Surrogate-model predictions

crystal; theory; remark; W_sep [J m-2]
TiAl3 (112) [I4/mmm]/LuIr2 (100) [Fd-3m]; ML-estimated r2SCAN+rVV10; -; 4.5
Ir (001) bonded to AlN (10−10); ML-estimated r2SCAN+rVV10; this method failed its lab check; 3.4
P4/mbm YB4(110) on Pm-3m Ti3InN(100); ML-estimated r2SCAN+rVV10; -; 3.9
NiAl (110) [Pm-3m]/Ta2GaC (0001) [P6_3/mmc]; ML-estimated r2SCAN+rVV10; -; 4.5
P63mc MoN(11-20) on P-4m2 Ga2AsP(100) [zincblende (110)]; ML-estimated r2SCAN+rVV10; this method failed a lab check: work of separation; 1.9
Pd (111) [Fm-3m]/TaTe2 (20-1) [C2/m]; ML-estimated r2SCAN+rVV10; -; 1.7
SnS2 (0001) [P-3m1]/GeO2 (110) [P4_2/mnm]; ML-estimated r2SCAN+rVV10; -; 0.2
K (111) [Im-3m]/Sb2Te2Se (0001) [R-3m]; ML-estimated r2SCAN+rVV10; this method failed a lab check: work of separation; 0.8
HfW2 (110) [Fd-3m]/K3OI (100) [Pm-3m]; ML-estimated r2SCAN+rVV10; this method failed a lab check: work of separation; 2.4
LaCuO3 (01-12) [R-3c]/LaZn (100) [Pm-3m]; ML-estimated r2SCAN+rVV10; -; 7.9
AgCoO2 (0001) [P6_3/mmc]/Nb2O5 (100) [C2/c]; ML-estimated r2SCAN+rVV10; -; 1.3
Zr2Se (010) [Pnnm]/Cu2ZnSiS4 (010) [Pmn2_1]; ML-estimated r2SCAN+rVV10; this method failed a lab check: work of separation; 1.7